Ba0.5Sr0.5Ti0.5Ge0.5O3/AgTaO3 interface, (001) orientation, at the in-plane lattice constant of Ba0.5Ca0.5Zr0.5Hf0.5O3; an ML model of a dielectric-dependent hybrid + spin-orbit coupling (remark: this method failed a lab check); hole barrier from Ba0.5Sr0.5Ti0.5Ge0.5O3 into AgTaO3: -0.3 eV
YMnAl3CuAg (space group Pmn2_1, no. 31), (010) surface; ML-DFT (r2SCAN); workfunction: 4.1 eV
BeBrCl (space group P2_1, no. 4); ML-r²SCAN+rVV10; effective hole mass: 4 m₀
Be6Sn3Se4S8 (space group R3, no. 146), T/K = 300; ML-r²SCAN+rVV10; lattice thermal conductivity κ_pure of isotopically pure material: 8 W/m·K
InGeSbO6 (space group P42nm), (110) surface; ML-DFT (r2SCAN); ionization energy: 7.6 eV
Y2O3-SiO2 glass (molar ratio 66.7:33.3); ML-DFT (r2SCAN) (remark: a learned potential made the glass); per-atom formation energy: -3.5 eV per atom
MgZn2Ga8 (space group C2/m); ML-DFT (r2SCAN); ħω_p: 7.3 eV
Ba2Pt2Ga3Mg (space group I-43m); ML-DFT (r2SCAN); bulk modulus B_0: 61 GPa
LiTlMn2Cl6 (space group C222_1, no. 20); ML-hybrid DFT (HSE06); estimated E_g: 4.9 eV
Ga2O3-Nb2O5 glass (molar ratio 58:42); ML-r²SCAN+rVV10 (remark: a learned potential made the glass); Young's modulus: 82 GPa
Co3Ag3HgIrRu16 (space group P4/mmm, no. 123); ML-r²SCAN+rVV10; bulk modulus B_0: 222 GPa
cobalt containing dissolved phosphorus at 600 kelvin; ML-DFT (r2SCAN); GB segregation free energy: -0.9 eV